Neural-network predictions for known or invented materials (not simulated directly):

rhombohedral La6ONiAg2 in R-3, no. 148 by ML-DFT (r2SCAN) → interband ε2 at 1 eV 37.0
cubic SmZrPt6 in Fm-3m, no. 225 by ML-DFT (r2SCAN) → interband ε2 at 1 eV 11.5
orthorhombic MoCdCa2 in Ama2, no. 40 by ML-DFT (r2SCAN) → interband ε2 at 1 eV 34.3
Ca2MgPt4Ge3 in P-4m2 by ML-DFT (r2SCAN) → interband ε2 at 1 eV 30.3